Formula & Symmetry & Method & Remark & top zone-centre optical mode [cm^-1] \\
\hline
Ba$_{2}$MnIrO$_{6}$ & Fm$\bar{3}$m & ML-r2SCAN+U & without LO-TO splitting & 698 \\